Formula & Space group & System & Method & Remark & Transition level above valence band (+1/0) [eV] \\
\hline
Ba5Sb4 & Cmce & Se on Sb's site & ML-r²SCAN+rVV10 with HSE06 band edges & further charges may be stable & 0.38 \\